Rh(111)/corundum-structured In2O3(0001); ML-r2SCAN+rVV10 with HSE06 band edges; n-type Schottky barrier: 0.15 eV
Ir(111) on BeO(11−20) (wurtzite structure); ML-r2SCAN+rVV10 with HSE06 band edges; n-type Schottky barrier: 5.76 eV
Sr(111)/LaAlO3(11−20); ML-r2SCAN+rVV10 with HSE06 band edges; n-type Schottky barrier: 0.71 eV
Sb(0001)/YF3(111); ML-r2SCAN+rVV10 with HSE06 band edges; n-type Schottky barrier: 4.49 eV
Co(0001)/Sr-terminated SrZrO3(010); ML-r2SCAN+rVV10 with HSE06 band edges; n-type Schottky barrier: 1.76 eV
K(110)/Li-terminated LiAlO2(101); ML-r2SCAN+rVV10 with HSE06 band edges; n-type Schottky barrier: 1.01 eV
Ni(001) on LaGaO3(120) (orthorhombic perovskite structure); ML-r2SCAN+rVV10 with HSE06 band edges; n-type Schottky barrier: 2.40 eV
Ir(001) on ZnF2(100) (rutile structure); ML-r2SCAN+rVV10 with HSE06 band edges; n-type Schottky barrier: 2.39 eV
Cr(110)/YAlO3(100); ML-r2SCAN+rVV10 with HSE06 band edges; n-type Schottky barrier: 2.74 eV
Sn(100)/YF3(111); ML-r2SCAN+rVV10 with HSE06 band edges; n-type Schottky barrier: 4.22 eV
La(111)/Na2O(110); ML-r2SCAN+rVV10 with HSE06 band edges; n-type Schottky barrier: 0.04 eV
Ga(010) on Zr-ended SrZrO3(010) (orthorhombic perovskite structure); ML-r2SCAN+rVV10 with HSE06 band edges; n-type Schottky barrier: 1.83 eV
Be(0001)/CaO(001); ML-r2SCAN+rVV10 with HSE06 band edges; n-type Schottky barrier: 3.66 eV
Sc(0001)/baddeleyite-structured ZrO2(111); ML-r2SCAN+rVV10 with HSE06 band edges; n-type Schottky barrier: 0.75 eV
Sb(0001)/Hf-terminated SrHfO3(101); ML-r2SCAN+rVV10 with HSE06 band edges; n-type Schottky barrier: 3.44 eV
Ag(111)/LaOCl(001); ML-r2SCAN+rVV10 with HSE06 band edges; n-type Schottky barrier: 1.64 eV
Pb(111)/BaF2(111); ML-r2SCAN+rVV10 with HSE06 band edges; n-type Schottky barrier: 3.37 eV
Ir(111)/LiCl(001); ML-r2SCAN+rVV10 with HSE06 band edges; n-type Schottky barrier: 4.62 eV
TiN(001)/LaOBr(001); ML-r2SCAN+rVV10 with HSE06 band edges; n-type Schottky barrier: 0.48 eV
NiAl(110) on ZrSiO4(101) (zircon structure); ML-r2SCAN+rVV10 with HSE06 band edges; n-type Schottky barrier: 2.48 eV
CuAu(101)/β-gallia-structured Al2O3(100); ML-r2SCAN+rVV10 with HSE06 band edges; n-type Schottky barrier: 3.12 eV
Ir(001)/KCl(001); ML-r2SCAN+rVV10 with HSE06 band edges; n-type Schottky barrier: 3.19 eV
Pd(111)/LiCl(001); ML-r2SCAN+rVV10 with HSE06 band edges; n-type Schottky barrier: 4.34 eV
Ag(001)/Sn-terminated SrSnO3(010); ML-r2SCAN+rVV10 with HSE06 band edges; n-type Schottky barrier: 0.96 eV
Rh(111)/4H-structured SiC(11−20); ML-r2SCAN+rVV10 with HSE06 band edges; n-type Schottky barrier: 1.76 eV
Tl(0001)/Si2N2O(010); ML-r2SCAN+rVV10 with HSE06 band edges; n-type Schottky barrier: 4.14 eV
Rh(111) on MgCO3(10−14) (calcite structure); ML-r2SCAN+rVV10 with HSE06 band edges; n-type Schottky barrier: 3.00 eV
K(110)/Hf-terminated SrHfO3(101); ML-r2SCAN+rVV10 with HSE06 band edges; n-type Schottky barrier: 0.90 eV
Zn(0001)/SnO(001); ML-r2SCAN+rVV10 with HSE06 band edges; n-type Schottky barrier: -0.27 eV
Ca(001) on Sb2O3(100) (valentinite structure); ML-r2SCAN+rVV10 with HSE06 band edges; n-type Schottky barrier: 0.42 eV
Cu(001)/YTaO4(010); ML-r2SCAN+rVV10 with HSE06 band edges; n-type Schottky barrier: 1.03 eV
Ga(010)/CaF2(111); ML-r2SCAN+rVV10 with HSE06 band edges; n-type Schottky barrier: 3.90 eV